Estimates from a network trained on simulations for materials that may not exist (not calculations):

ordered Al1.25Ga3.75SiSb4 (No. 8) was studied in ML-DFT-r2SCAN, where its modulus of elasticity in shear equals 36 GPa.
Tl2Sn7Ru2Pb (No. 123) was studied in ML-DFT-r2SCAN, where its modulus of elasticity in shear equals 22 GPa.
Within ML-DFT-r2SCAN, CaZr4S8 (No. 166) is found to have a modulus of elasticity in shear of 33 GPa.
CsBi2 (Fd-3m) was studied in ML-r2SCAN+rVV10, where its modulus of elasticity in shear equals 12 GPa.
Within ML-DFT-r2SCAN, BaZnAs4 (P2221) is found to have a modulus of elasticity in shear of 26 GPa.
Within ML-DFT-r2SCAN, Ti2Ru3Cu (No. 164) is found to have a modulus of elasticity in shear of 85 GPa.
Within ML-r2SCAN+U, Sn3B10Pb2O20 (No. 194) is found to have a modulus of elasticity in shear of 32 GPa.
Within ML-DFT-r2SCAN, YAs12C8O8 (No. 166) is found to have a modulus of elasticity in shear of 15 GPa.
Pd3Ga2Al (No. 65) was studied in ML-DFT-r2SCAN, where its modulus of elasticity in shear equals 42 GPa.
Within ML-r2SCAN+U, CaCuNiF6 (No. 102) is found to have a modulus of elasticity in shear of 28 GPa.
Ta3Nb3Si4 (Amm2) was studied in ML-DFT-r2SCAN, where its modulus of elasticity in shear equals 124 GPa.
Sn3AsGe6 (No. 11) was studied in ML-r2SCAN+rVV10, where its modulus of elasticity in shear equals 30 GPa.
Within ML-DFT-r2SCAN, Sr2Rh4Sb3Ge (No. 115) is found to have a modulus of elasticity in shear of 33 GPa.
Within ML-r2SCAN+rVV10, NaCeBrCl4 (No. 12) is found to have a modulus of elasticity in shear of 7 GPa.
Rb4Sn2H3F9 (No. 8) was studied in ML-DFT-r2SCAN, where its modulus of elasticity in shear equals 8 GPa.
Nb3Co2Si (No. 227) was studied in ML-DFT-r2SCAN, where its modulus of elasticity in shear equals 77 GPa.
Within ML-DFT-r2SCAN, AlFe14Co7Sn2Ge (P21/m) is found to have a modulus of elasticity in shear of 77 GPa.
LiGa3P2Se2 (No. 42) was studied in ML-DFT-r2SCAN, where its modulus of elasticity in shear equals 34 GPa.
Within ML-r2SCAN+rVV10, LiSc(SO3)2·10H2O (P1) is found to have a modulus of elasticity in shear of 13 GPa.
La4CuH8 (Pm-3m) was studied in ML-DFT-r2SCAN, where its modulus of elasticity in shear equals 34 GPa.
Within ML-DFT-r2SCAN, Sm3ScZnPt3 (No. 193) is found to have a modulus of elasticity in shear of 25 GPa.
La4CoB3Sb6O27 (No. 4) was studied in ML-DFT-r2SCAN, where its modulus of elasticity in shear equals 65 GPa.
Within ML-r2SCAN+D4, PoSe2 (No. 166) is found to have a modulus of elasticity in shear of 15 GPa.
Mg2Rh5SiB2 (Im-3m) was studied in ML-DFT-r2SCAN, where its modulus of elasticity in shear equals 102 GPa.